a-Ti0.41Al0.31Hf0.16Si0.12O1.85 by ML-r2SCAN with HSE06's shift (remark: a learned potential made the glass; this method failed a lab check) => predicted optical band gap Eg from the Tauc plot 4.29 eV